ML-HSE06 hybrid DFT predicts that Zr(TeO3)2 (Pa-3, No. 205) has a predicted band gap of 5.00 eV. ML-HSE06 hybrid DFT predicts that AgC10O2N2H8S2 (P-1, No. 2) has a predicted band gap of 2.56 eV. ML-DD-r²SCANH predicts that NaCaPO4 (Cmcm, No. 63) has a predicted band gap of 9.15 eV. ML-HSE06 hybrid DFT gives SnZr6Cl12 (R-3, No. 148) a predicted band gap of 1.04 eV. ML-HSE06 hybrid DFT gives PdGe3O8 (P2/m, No. 10) a predicted band gap of 2.58 eV. ML-HSE06 hybrid DFT gives LaPd2VO6 (Pnma, No. 62) a predicted band gap of 2.30 eV. ML-HSE06 hybrid DFT predicts that Rh8FeS8 (Fm-3m, No. 225) has a predicted band gap of 0.00 eV. ML-HSE06 hybrid DFT gives Hg4InPS4 (P21, No. 4) a predicted band gap of 0.82 eV.